Calculated results with some random noise added

α-quartz SiO2 in P3221, Ge on Si's site next to a vacancy of O; approximate HSE06 hybrid DFT (remark: the host may rearrange around Ge_Si–v_O(-2)); association energy (Ge_Si⁻ + Va_O⁻ → (Ge_Si-Va_O)²⁻, > 0 is attractive) 1.93 eV
MgO, F–vacancy complex (F_O–Va_Mg); approximate HSE06 hybrid DFT; association energy (EF = Ev + Eg/2, > 0 is attractive) 1.55 eV
zinc-blende Si0.5Ge0.5, B–B complex (B_Ge–B_Ge), alloy with ordered site occupancy; approximate HSE06 hybrid DFT; association energy (EF = Ev + Eg/2, > 0 is attractive) -0.41 eV
4H-SiC in P63mc, Cl on C's site next to a vacancy of Si; approximate HSE06 hybrid DFT; trap level Et − Ev (2+/+) 1.23 eV
rutile TiO2, interstitial Sb (Sb_i) diffusion, net charge +5; approximate r2SCAN meta-GGA (remark: r2SCAN's barrier changed by -0.58 eV from the smaller supercell to the larger, so it may not be converged in the cell's size); 2D migration barrier in the (0 0 1) plane 1.87 eV
AlN, Hf–S complex (Hf_Al–S_N); approximate HSE06 hybrid DFT; association energy (EF = Ev + Eg/2, > 0 is attractive) -0.87 eV
c-BN, Si–H complex (Si_B–H_i); approximate HSE06 hybrid DFT; trap level Et − Ev (2+/0) 2.62 eV
monoclinic ZrO2, Sr–vacancy complex (Sr_Zr–Va_O); approximate HSE06 hybrid DFT; trap level Et − Ev (-/2-) 4.51 eV
sapphire (Al2O3), La–Y complex (La_Al–Y_Al); approximate HSE06 hybrid DFT; association energy (EF = Ev + Eg/2, > 0 is attractive) -0.23 eV
monoclinic HfO2, Sr–F complex (Sr_Hf–F_i); approximate HSE06 hybrid DFT (remark: Sr_Hf–F_i(0) can rearrange into a lower defect; the host may rearrange around Sr_Hf–F_i(0); Sr_Hf–F_i can rearrange into a lower defect; the host may rearrange around Sr_Hf(0); the host may rearrange around F_i(0); F_i can rearrange into a lower defect); association energy (neutral defects, > 0 is attractive) 2.03 eV
monoclinic ordered Hf0.5Zr0.5O2 in #7, Sc–Ta complex (Sc_Hf–Ta_Hf), alloy with ordered site occupancy; approximate HSE06 hybrid DFT (remark: some electrons of Sc_Hf–Ta_Hf(-5) may be the host's own; some electrons of Ta_Hf(-4) may be the host's own); association energy (n-type limit, EF = Ec, > 0 is attractive) -0.53 eV
diamond (C), O–Sn complex (O_C–Sn_C); approximate HSE06 hybrid DFT; trap depth Ec − Et (-/2-) 1.17 eV